Machine-learning estimates, not calculations

monoclinic HfO2 (space group P21/c), As on Hf's site next to interstitial N; ML-predicted DFT-HSE06 (remark: shallow levels aren't counted); ε(0/−2) − E_v 3.44 eV
alpha-Al2O3 (space group R-3c), O_{i}–F_{O} complex; ML-DFT-HSE06 (remark: shallow levels aren't counted); ε(+1/−1) − E_v 3.33 eV